formula, symmetry, method, ratio of absorption cross-section to particle volume for a small sphere suspended in water at wavelengths of 700 to 1350 nm [μm²/μm³]
NiPd2Te2, P21/m, ML-r²SCAN, 5.73
MgNiPtGe, F-43m, ML-r²SCAN, 9.2
Er4Zn5Ge6, Cmc21, ML-r²SCAN, 2.94
Ca3Ag12Al, P4/mmm, ML-r²SCAN, 2.41
Hf3Mn2Ru, P4/mmm, ML-r²SCAN, 5.80
Ta3Mn12PC12, P1, ML-r²SCAN, 4.10
Li3GeTe4, P-43m, ML-r²SCAN+rVV10, 12.5
Ca3Y3Hf2Cu13Si6Au12, P4/mmm, ML-r²SCAN, 5.53
ScAl4In3, I4/mmm, ML-r²SCAN, 2.04
Y7HfSc32OsRu7, P-4m2, ML-r²SCAN, 5.59
La4PdZn3, P4/mmm, ML-r²SCAN, 5.52
Mg3PdZn2, Cmmm, ML-r²SCAN, 1.86
Y6N5In, Cm, ML-r²SCAN, 10.4
Sm2DyHf3Ti3NbGe2, I4/mmm, ML-r²SCAN, 5.12
Bi3Sb2Te2, C2/m, ML-r²SCAN+rVV10, 3.01
LaRu2RhAu4, R-3m, ML-r²SCAN, 3.72